A fitted model's guesses for known or invented materials (not simulated directly):

| Compound | Space group | System | Method | Remark | Result |
|---|---|---|---|---|---|
| monoclinic Tl₂SrUS₄ | P2/m | - | ML-DFT-HSE06 | - | predicted E_gap 1.97 eV |
| tetragonal Bi₂RuO₅(1 0 1) surface | I4/m | from the bulk band edges | ML-DFT-r2SCAN | - | E_vac − E_VBM 4.45 eV |
| BaTi4TlIn3 | Pm-3m | - | ML-DFT-r2SCAN | - | bulk resistivity at room temperature 98 μΩ cm |
| orthorhombic K₃VSe₄ | Pnma | - | ML-r²SCAN+rVV10 | - | predicted E_gap 1.49 eV |
| amorphous Te68Ti12Si11W9 oxide | - | - | ML-r²SCAN+rVV10 | a learned potential made the glass | density ρ 5.22 g/cm3 |
| orthorhombic Hf₅P₃(1 0 0) surface | Pnma | - | ML-r²SCAN+rVV10 | - | electron work function 3.90 eV |
| cubic TbZn(110)/cubic BaO(100) Schottky contact | - | - | ML-r²SCAN+rVV10 with HSE06 band edges | this method failed a lab check; 4f levels left out | barrier height Φ_Bn -0.04 eV |
| Pm-3m Sc3InN(110) on P4mm PbTiO3(100) | - | - | ML-r²SCAN+rVV10 with HSE06 band edges | this method failed a lab check | barrier height Φ_Bn 0.23 eV |
| monoclinic lutetium niobate | C2/c | - | ML-DFT-r2SCAN | - | r2SCAN high-frequency relative permittivity 4.65 |
| rhombohedral Sc₃AsSe₃ | R3c | - | ML-DFT-r2SCAN | - | hole effective mass m_p* 0.41 m₀ |
| a-Ge₂₀Te₃₃Se₄₇ (at.%) | - | - | ML-r²SCAN+D3 | a learned potential made the glass | energy of formation -0.05 eV atom⁻¹ |
| monolayer ZrS2 on Ag(111) | - | - | ML-r²SCAN+rVV10 with HSE06 band edges | this method failed a lab check | barrier height Φ_Bn 0.29 eV |
| triclinic MnW₂O₈ | P1̄ | - | ML-r²SCAN+U+rVV10 | - | elastic shear modulus 47.8 GPa |
| TiTeSe bilayer | - | - | ML-r²SCAN+rVV10 | this method failed a lab check | interfacial work of separation 0.331 J m-2 |
| AlSb/GaSb₀.₈₁₂₅As₀.₁₈₇₅ heterostructure on a (001) AlSb substrate | - | - | ML-HSE06+SOC | this method failed a lab check | band offset CBM(second layer) − CBM(first layer) -0.81 eV |
| P63/mmc La(0001) on R32 In7Te10(01-12) | - | - | ML-r²SCAN+rVV10 with HSE06 band edges | this method failed a lab check | barrier height Φ_Bn 0.49 eV |
| monoclinic lanthanum tantalate(1 0 0) surface | P2₁/c | - | ML-r²SCAN+rVV10 | - | E_vac − E_VBM 6.28 eV |
| amorphous Hf₀.₃Ti₀.₇O₂ on top of GaSb | - | - | ML-r²SCAN with hybrid band edges | a learned potential made the glass; this method failed a lab check | electron injection barrier 1.03 eV |
| tetragonal Sn(110) on top of tetragonal Pd₄S(001) | - | - | ML-r²SCAN+rVV10 | this method failed a lab check | separation work 3.23 J m-2 |
| Y5Si3 on InP(110) | - | - | ML-DFT-r2SCAN | - | interface energy -1.23 J m-2 |
| amorphous Ni84Bi16 oxide | - | - | ML-r²SCAN+rVV10 | a learned potential made the glass | tensile modulus 82 GPa |
| hexagonal La₅Sn₃Se(101̄0) surface | P6₃/mcm | - | ML-r²SCAN+rVV10 | - | electron work function 4.05 eV |
| orthorhombic KPtGe₂ | Cmcm | - | ML-DFT-r2SCAN | - | plasma energy ħω_p 4.08 eV |
| orthorhombic NaAgF₄ | P2₁2₁2 | - | ML-DFT-r2SCAN | - | formation energy -1.87 eV atom⁻¹ |
| hexagonal MnAs(101̄0)/tetragonal CuAlS₂(101) Schottky contact | - | - | ML-r²SCAN+rVV10 with HSE06 band edges | this method failed a lab check | barrier height Φ_Bn 1.81 eV |
| Ca2CoZnC | P4/mmm | (110) surface | ML-DFT-r2SCAN | - | electron work function 2.77 eV |
| trigonal CaSn₂I₆ | P3̄1m | gallium on the tin site | an ML model of the study of a defect (r²SCAN+rVV10, against HSE06's band edges) | further charges may be stable | defect formation energy (DFE) with E_F at the center of the band gap, under defect-favoring growth conditions 0.59 eV |
| triclinic C₃₂H₂₆O₂ | P1̄ | - | ML-DFT-HSE06 | - | formation energy -0.05 eV atom⁻¹ |
| CuAu(101)/rock salt-type SrO(110) interface | - | - | ML-r²SCAN+rVV10 | this method failed a lab check | ideal work of separation (W_sep) 1.27 J m-2 |
| KInS2 | P63/mmc | - | ML-DFT-r2SCAN | - | predicted E_gap 2.45 eV |
| monoclinic LiRh₆Cu₇(0 0 1) surface | C2/m | - | ML-RPBE | - | adsorption energy of OH calculated with the RPBE functional -0.28 eV |
| monoclinic ScZn₂InGa₂Se₂ | C2/m | - | ML-DFT-r2SCAN | - | bulk elastic modulus 47.1 GPa |